an ML model of a dielectric-dependent hybrid+SOC gives the β-Ga1.5In0.5O3/β-Ga2O3 heterojunction on β-AlGaO3(010) (remark: this method failed a lab check) a barrier height for electrons going from β-In0.5Ga1.5O3 to β-Ga2O3 of 0.59 eV.
an ML model of a dielectric-dependent hybrid+SOC predicts that the β-Ga0.75Al1.25O3/β-In0.25Al0.75GaO3 heterojunction on β-Al1.5In0.5O3(010) (remark: this method failed a lab check) has a barrier height for electrons going from β-Al1.25Ga0.75O3 to β-Al0.75In0.25GaO3 of -0.80 eV.
an ML model of a dielectric-dependent hybrid+SOC predicts that the β-Ga1.5Al0.5O3/β-In0.5Al1.5O3 heterojunction on β-Al1.5Ga0.5O3(010) (remark: this method failed a lab check) has a barrier height for electrons going from β-Al0.5Ga1.5O3 to β-Al1.5In0.5O3 of 0.21 eV.
an ML model of a dielectric-dependent hybrid+SOC predicts that the AgSbO3/Ca0.5Sr0.5HfO3 heterojunction on KTaO3(001) (remark: this method failed a lab check) has a barrier height for electrons going from AgSbO3 to Sr0.5Ca0.5HfO3 of 3.95 eV.
an ML model of a dielectric-dependent hybrid+SOC predicts that β-Al1.5In0.25Ga0.25O3/β-AlIn0.25Ga0.75O3 on β-Al0.5Ga1.5O3(−201) (remark: this method failed a lab check) has a barrier height for electrons going from β-Al1.5In0.25Ga0.25O3 to β-AlIn0.25Ga0.75O3 of -0.38 eV.
an ML model of a dielectric-dependent hybrid+SOC gives the β-AlGa0.5In0.5O3/β-Ga1.5Al0.5O3 heterojunction on β-Ga2O3(010) (remark: this method failed a lab check) a barrier height for electrons going from β-AlIn0.5Ga0.5O3 to β-Al0.5Ga1.5O3 of 0.44 eV.
an ML model of a dielectric-dependent hybrid+SOC gives the Bi0.5Y0.5InO3/SrSn0.25Zr0.75O3 heterojunction on NaSbO3(001) (remark: this method failed a lab check) a barrier height for electrons going from Y0.5Bi0.5InO3 to SrZr0.75Sn0.25O3 of 0.68 eV.
an ML model of a dielectric-dependent hybrid+SOC predicts that the β-Ga0.5Al1.5O3/β-AlGaO3 heterojunction on β-Al1.25In0.5Ga0.25O3(−201) (remark: this method failed a lab check) has a barrier height for electrons going from β-Al1.5Ga0.5O3 to β-AlGaO3 of -0.36 eV.
an ML model of a dielectric-dependent hybrid+SOC gives the β-Ga1.75Al0.25O3/β-In0.5Al0.5GaO3 heterojunction on β-AlGaO3(−201) (remark: this method failed a lab check) a barrier height for electrons going from β-Al0.25Ga1.75O3 to β-Al0.5In0.5GaO3 of -0.19 eV.
an ML model of a dielectric-dependent hybrid+SOC gives the AgNbO3/LaSc0.75Al0.25O3 heterojunction on La0.5Y0.5Al0.25Lu0.75O3(001) (remark: this method failed a lab check) a barrier height for electrons going from AgNbO3 to LaAl0.25Sc0.75O3 of 3.29 eV.
an ML model of a dielectric-dependent hybrid+SOC gives the CaHfO3/LaLuO3 heterojunction on Ba0.5Sr0.5ZrO3(001) (remark: this method failed a lab check) a barrier height for electrons going from CaHfO3 to LaLuO3 of 0.86 eV.
an ML model of a dielectric-dependent hybrid+SOC predicts that the β-Al0.25In0.5Ga1.25O3/β-Ga1.75In0.25O3 heterojunction on β-Al0.5Ga1.5O3(001) (remark: this method failed a lab check) has a barrier height for electrons going from β-Al0.25In0.5Ga1.25O3 to β-In0.25Ga1.75O3 of 0.06 eV.
an ML model of a dielectric-dependent hybrid+SOC predicts that the LaYO3/BiLuO3 heterojunction on Sr0.5Ca0.5Zr0.75Ti0.25O3(001) (remark: this method failed a lab check) has a barrier height for electrons going from LaYO3 to BiLuO3 of -2.36 eV.
an ML model of a dielectric-dependent hybrid+SOC predicts that Na0.5Ag0.5SbO3/CaZrO3 on LaScO3(001) (remark: this method failed a lab check) has a barrier height for electrons going from Na0.5Ag0.5SbO3 to CaZrO3 of 3.73 eV.
an ML model of a dielectric-dependent hybrid+SOC predicts that the BaSnO3/Pb0.5Sr0.5TiO3 heterojunction on KTa0.5Sb0.5O3(001) (remark: this method failed a lab check) has a barrier height for electrons going from BaSnO3 to Sr0.5Pb0.5TiO3 of 0.54 eV.
an ML model of a dielectric-dependent hybrid+SOC predicts that the SrSnO3/SrTi0.25Zr0.75O3 heterojunction on SrTi0.75Ge0.25O3(001) (remark: this method failed a lab check) has a barrier height for electrons going from SrSnO3 to SrZr0.75Ti0.25O3 of 0.58 eV.
an ML model of a dielectric-dependent hybrid+SOC gives the NaTaO3/Na0.5K0.5TaO3 heterojunction on La0.5Y0.5ScO3(001) (remark: this method failed a lab check) a barrier height for electrons going from NaTaO3 to K0.5Na0.5TaO3 of -0.21 eV.
an ML model of a dielectric-dependent hybrid+SOC predicts that the β-Al1.25In0.5Ga0.25O3/β-Al0.75In0.5Ga0.75O3 heterojunction on β-Ga2O3(−201) (remark: this method failed a lab check) has a barrier height for electrons going from β-Al1.25In0.5Ga0.25O3 to β-Al0.75In0.5Ga0.75O3 of -0.43 eV.
an ML model of a dielectric-dependent hybrid+SOC gives the SrTi0.5Hf0.5O3/CaTi0.5Zr0.5O3 heterojunction on SrTiO3(001) (remark: this method failed a lab check) a barrier height for electrons going from SrHf0.5Ti0.5O3 to CaZr0.5Ti0.5O3 of 0.00 eV.
an ML model of a dielectric-dependent hybrid+SOC predicts that the KSb0.25Nb0.75O3/Na0.5K0.5SbO3 heterojunction on LSAT(001) (remark: this method failed a lab check) has a barrier height for electrons going from KNb0.75Sb0.25O3 to K0.5Na0.5SbO3 of -0.98 eV.
an ML model of a dielectric-dependent hybrid+SOC gives the SrTi0.5Zr0.5O3/KTaO3 heterojunction on KNbO3(001) (remark: this method failed a lab check) a barrier height for electrons going from SrZr0.5Ti0.5O3 to KTaO3 of -0.82 eV.
an ML model of a dielectric-dependent hybrid+SOC predicts that β-Al1.25In0.25Ga0.5O3/β-Al0.75In0.25GaO3 on β-In0.25Ga1.75O3(010) (remark: this method failed a lab check) has a barrier height for electrons going from β-Al1.25In0.25Ga0.5O3 to β-Al0.75In0.25GaO3 of -0.22 eV.
an ML model of a dielectric-dependent hybrid+SOC gives the β-AlGaO3/β-AlGa0.5In0.5O3 heterojunction on β-Ga2O3(001) (remark: this method failed a lab check) a barrier height for electrons going from β-AlGaO3 to β-AlIn0.5Ga0.5O3 of -0.75 eV.
an ML model of a dielectric-dependent hybrid+SOC predicts that the LaScO3/PbSnO3 heterojunction on SrZr0.75Hf0.25O3(001) (remark: this method failed a lab check) has a barrier height for electrons going from LaScO3 to PbSnO3 of -2.55 eV.